## melt-quenched amorphous SiO2-HfO2 (50 mol% HfO2, balance SiO2)
ML-r2SCAN+rVV10 results
remark: a learned potential made the glass
tensile modulus: 90 GPa